Surrogate-model predictions

{"formula": "Pm-3m YB6(110) on Cmc21 Sr2Nb2O7(010)", "xc": "ML-r2SCAN+rVV10", "remark": "this method failed a lab check: work of separation", "W_sep [J/m2]": 1.96}
{"formula": "Ta2AlC(0001) [P63/mmc] deposited on ErMg(110) [Pm-3m]", "xc": "ML-r2SCAN+rVV10", "W_sep [J/m2]": 3.49}
{"formula": "Ag(001)/GeO2(110) (rutile type) interface", "xc": "ML-r2SCAN+rVV10", "remark": "this method failed a lab check: a work of adhesion's change between two substrates", "W_sep [J/m2]": 1.09}
{"formula": "Au(111) [Fm-3m] deposited on Ni3Ge(111) [Pm-3m]", "xc": "ML-r2SCAN+rVV10", "W_sep [J/m2]": 2.78}
{"formula": "HfC(100) [Fm-3m] deposited on AgLaOS(001) [P4/nmm]", "xc": "ML-r2SCAN+rVV10", "remark": "this method failed a lab check: work of separation", "W_sep [J/m2]": 1.43}
{"formula": "Nb(100) [Im-3m] deposited on LuIr2(100) [Fd-3m]", "xc": "ML-r2SCAN+rVV10", "W_sep [J/m2]": 5.17}
{"formula": "Ni3Sn4(100) [C2/m] deposited on Ba2NF(10-14) [R-3m]", "xc": "ML-r2SCAN+rVV10", "remark": "this method failed a lab check: work of separation", "W_sep [J/m2]": 1.79}
{"formula": "P63/mmc NiSb(10-11) on Fm-3m KF(100)", "xc": "ML-r2SCAN+rVV10", "remark": "this method failed a lab check: work of separation", "W_sep [J/m2]": 0.56}
{"formula": "V3Sb(111) [Pm-3n] deposited on Li2S(111) [Fm-3m]", "xc": "ML-r2SCAN+rVV10", "remark": "this method failed a lab check: work of separation", "W_sep [J/m2]": 1.63}
{"formula": "Nb3Au(110) [Pm-3n] deposited on YMg(100) [Pm-3m]", "xc": "ML-r2SCAN+rVV10", "W_sep [J/m2]": 3.01}
{"formula": "NbO(100) [Pm-3m] deposited on PdAs2(100) [Pa-3]", "xc": "ML-r2SCAN+rVV10", "W_sep [J/m2]": 3.18}
{"formula": "Y5Ge3(10-10) [P63/mcm] deposited on LaAsTe(101) [Pnma]", "xc": "ML-r2SCAN+rVV10", "remark": "this method failed a lab check: work of separation", "W_sep [J/m2]": 1.43}
{"formula": "ZrW2(111) [Fd-3m] deposited on Nb2AlC(0001) [P63/mmc]", "xc": "ML-r2SCAN+rVV10", "W_sep [J/m2]": 6.39}
{"formula": "ScSb(100) [Fm-3m] deposited on RbCl(100) [Fm-3m]", "xc": "ML-r2SCAN+rVV10", "remark": "this method failed a lab check: work of separation", "W_sep [J/m2]": 0.25}
{"formula": "Ca(111) [Fm-3m] deposited on PbTiO3(100) [P4mm]", "xc": "ML-r2SCAN+rVV10", "remark": "this method failed a lab check: work of separation", "W_sep [J/m2]": 2.42}
{"formula": "W2C(101) [Pbcn] deposited on MgCl2(0001) [P-3m1]", "xc": "ML-r2SCAN+rVV10", "remark": "this method failed a lab check: work of separation", "W_sep [J/m2]": 0.44}
{"formula": "Fd-3m LiZn(100) on P-4m2 InGaP2(100) [zincblende (110)]", "xc": "ML-r2SCAN+rVV10", "remark": "this method failed a lab check: work of separation", "W_sep [J/m2]": 1.39}
{"formula": "Ni2Ge(001) [Pnma] deposited on AlB2(0001) [P6/mmm]", "xc": "ML-r2SCAN+rVV10", "W_sep [J/m2]": 4.09}
{"formula": "Co(10-10) [P63/mmc] deposited on Si(111) [Fd-3m]", "xc": "ML-r2SCAN+rVV10", "remark": "this method failed a lab check: work of separation", "W_sep [J/m2]": 3.64}
{"formula": "MoO2(101) [P42/mnm] deposited on Nb3B4(001) [Immm]", "xc": "ML-r2SCAN+rVV10", "W_sep [J/m2]": 3.54}
{"formula": "C2/m CuAl(001) on P4/nmm BaHfN2(001)", "xc": "ML-r2SCAN+rVV10", "remark": "this method failed a lab check: work of separation", "W_sep [J/m2]": 1.28}
{"formula": "Ag3Sn(001) [Pmmn] deposited on Ca2Si(100) [Pnma]", "xc": "ML-r2SCAN+rVV10", "remark": "this method failed a lab check: work of separation", "W_sep [J/m2]": 1.37}
{"formula": "Pb(111)/Ti-terminated 211 MAX-type Ti2GaC(0001) interface", "xc": "ML-r2SCAN+rVV10", "remark": "this method has passed no lab check, and failed one on pairs that react", "W_sep [J/m2]": 2.79}
{"formula": "Ta(110) [Im-3m] deposited on TaB2(10-11) [P6/mmm]", "xc": "ML-r2SCAN+rVV10", "W_sep [J/m2]": 4.49}
{"formula": "Bi(0001)/CuAl2-type Ta2B(101) interface", "xc": "ML-r2SCAN+rVV10", "remark": "this method has passed no lab check, and failed one on pairs that react", "W_sep [J/m2]": 2.01}
{"formula": "Ca(111)/zircon-type YVO4(110) interface", "xc": "ML-r2SCAN+rVV10", "remark": "this method failed a lab check: a work of adhesion's change between two substrates", "W_sep [J/m2]": 1.36}
{"formula": "Hf2S(0001) [P63/mmc] deposited on NdB6(111) [Pm-3m]", "xc": "ML-r2SCAN+rVV10", "W_sep [J/m2]": 3.38}
{"formula": "Rh(111) [Fm-3m] deposited on Ge(100) [Fd-3m]", "xc": "ML-r2SCAN+rVV10", "remark": "this method failed a lab check: work of separation", "W_sep [J/m2]": 3.02}
{"formula": "ZrO2(111) [Fm-3m] deposited on La2O2S(0001) [P-3m1]", "xc": "ML-r2SCAN+rVV10", "W_sep [J/m2]": 0.98}
{"formula": "La10Si8O3(10-10) [P6/mmm] deposited on TiSi2(010) [Cmcm]", "xc": "ML-r2SCAN+rVV10", "W_sep [J/m2]": 2.2}
{"formula": "NbP(101) [I41md] deposited on Tb2O2Te(103) [I4/mmm]", "xc": "ML-r2SCAN+rVV10", "remark": "this method failed a lab check: work of separation", "W_sep [J/m2]": 1.34}
{"formula": "P63/mmc Cr2AlC(0001) on Cmcm Hf3AlN(001)", "xc": "ML-r2SCAN+rVV10", "W_sep [J/m2]": 4.23}